Machine-learning estimates, not calculations

With ML-estimated r2SCAN, we obtain for Ti diffusing interstitially in cubic germanium in Fd3̄m (diamond-cubic, net charge 0) a migration barrier of 1.1 eV. With ML-predicted HSE06, we obtain for As diffusing interstitially in cubic zinc(II) selenide in F4̄3m (zinc-blende, net charge 0) a migration barrier of 0.56 eV. With estimated HSE06, we obtain for a C–Li defect pair (Cᵢ–Li_Ga) in wurtzite gallium(III) nitride in P6₃mc a pairing energy ((Li_Ga-Cᵢ)²⁻ formed from Li_Ga²⁻ + Cᵢ⁰, positive means attraction) of 1.12 eV. With ML-predicted HSE06, we obtain for a Te–Be defect pair (Te_P–Be_In) in cubic indium(III) phosphide in F4̄3m a pairing energy (neutral defects, positive means attraction) of 1.99 eV. Calculations on an Y–S defect pair (Y_Al–S_O) in θ-aluminium oxide with ML-HSE06 yield a pairing energy (neutral defects, positive means attraction) of 0.06 eV. With surrogate HSE06, we obtain for a C–Ba defect pair (C_Hf–Ba_Hf) in m-hafnium dioxide (remark: shallow levels aren't counted) a (2-/4-) charge transition level above the VBM of 4.74 eV. With surrogate HSE06, we obtain for Mo on Al's site next to interstitial Co in wurtzite AlN in P63mc a pairing energy (neutral defects, positive means attraction) of 1.54 eV. With surrogate HSE06, we obtain for a C–Ba defect pair (C_N–Ba_Si) in sinoite (disilicon dinitride oxide) a pairing energy (n-type limit, E_F = E_c, positive means attraction) of -1.8 eV.